Surrogate-model predictions (not simulated directly)

Calculations on Ge6I7ClF4 (space group Cc) with ML-HSE06 yield a predicted band-gap energy of 2.91 eV.
Calculations on monoclinic As₃Ra (space group C2/m, no. 12) with ML-HSE06 yield a predicted band-gap energy of 0.35 eV.
Calculations on triclinic H₂₀N₂O₂Ti₁₀W (space group P1̄, no. 2) with ML-HSE06 yield a predicted band-gap energy of 0.15 eV.
Calculations on monoclinic ordered CdSiAs₀.₅P₁.₅ (space group C2, no. 5) with ML-HSE06 yield a predicted band-gap energy of 1.94 eV.
Calculations on YBi2PdO6 (space group R3) with ML-HSE06 yield a predicted band-gap energy of 1.65 eV.
With ML-HSE06, we obtain for orthorhombic CuKS₄TiZn (space group Ama2, no. 40) a predicted band-gap energy of 2.77 eV.
With ML-HSE06, we obtain for Ba3Bi4O12 (space group Im-3) a predicted band-gap energy of 0.00 eV.
With ML-HSE06, we obtain for Zr3Si4SnMo3O24 (space group C2) a predicted band-gap energy of 2.45 eV.
With ML-GW (G0W0@r2SCAN), we obtain for Cs8Pb3Cr2S4 (space group P1) a predicted band-gap energy of 1.29 eV.
Calculations on rhombohedral CoLa₂MgO₆ (space group R3̄, no. 148) with ML-HSE06 yield a predicted band-gap energy of 2.83 eV.
With ML-HSE06, we obtain for MoSb3(AsO4)6 (space group R3) a predicted band-gap energy of 1.34 eV.
Calculations on monoclinic Br₆RbScSn (space group C2/m, no. 12) with ML-HSE06 yield a predicted band-gap energy of 3.44 eV.
Calculations on MgIn2SiP4 (space group I-42m) with ML-HSE06 yield a predicted band-gap energy of 2.30 eV.
With ML-HSE06, we obtain for cubic Co₂H₁₂Mg₃ (space group Pn3̄, no. 201) a predicted band-gap energy of 4.17 eV.
With ML-HSE06, we obtain for monoclinic ILaO₄W (space group C2/m, no. 12) a predicted band-gap energy of 2.62 eV.
With ML-GW (G0W0@r2SCAN), we obtain for tetragonal AgCu₄I₅ (space group I4̄, no. 82) a predicted band-gap energy of 2.26 eV.
Calculations on monoclinic Ba₃O₉W₂ (space group P2₁/m, no. 11) with ML-HSE06 yield a predicted band-gap energy of 4.60 eV.
Calculations on triclinic Ca₇ClCs₁₄Hg₇I₄₃Sn (space group P1, no. 1) with ML-HSE06 yield a predicted band-gap energy of 2.57 eV.
Calculations on monoclinic ordered GeSe₀.₈S₀.₂ (space group Cc, no. 9) with ML-HSE06 yield a predicted band-gap energy of 1.16 eV.
Calculations on orthorhombic AgKPuS₃ (space group Cmcm, no. 63) with ML-HSE06 yield a predicted band-gap energy of 1.21 eV.
Calculations on rhombohedral As₄AtNaSe₆ (space group R3̄, no. 148) with ML-HSE06 yield a predicted band-gap energy of 1.90 eV.
Calculations on cubic AgCl₁₄Li₃U₂ (space group Fd3̄m, no. 227) with ML-HSE06 yield a predicted band-gap energy of 2.37 eV.
With ML-HSE06, we obtain for cubic Al₃ClGe₃Li₄O₁₂ (space group P4̄3n, no. 218) a predicted band-gap energy of 6.13 eV.
Calculations on monoclinic Cr₂GaNa₃Se₆ (space group C2/m, no. 12) with ML-HSE06 yield a predicted band-gap energy of 1.79 eV.
With ML-PBE0, we obtain for orthorhombic Ca₂₄Mg₇O₃₂Pt (space group Fmmm, no. 69) a predicted band-gap energy of 3.86 eV.
Calculations on Sc3Ag4Ga2 (space group C2/m) with ML-HSE06 yield a predicted band-gap energy of 0.00 eV.
Calculations on orthorhombic AtClSr (space group Pna2₁, no. 33) with ML-HSE06+D3 yield a predicted band-gap energy of 4.52 eV.
With ML-HSE06, we obtain for orthorhombic BaCrSi (space group Pnma, no. 62) a predicted band-gap energy of 0.00 eV.
Calculations on triclinic LaO₃Tl (space group P1̄, no. 2) with ML-DD-r2SCANH with spin-orbit coupling yield a predicted band-gap energy of 2.93 eV.
With ML-HSE06, we obtain for orthorhombic B₂Bi₂CaO₇ (space group Pnma, no. 62) a predicted band-gap energy of 4.28 eV.
Calculations on orthorhombic CaNPRu₂ (space group Amm2, no. 38) with ML-HSE06 yield a predicted band-gap energy of 0.00 eV.
With ML-HSE06, we obtain for triclinic Co₃HgO₂₄P₆ (space group P1, no. 1) a predicted band-gap energy of 0.75 eV.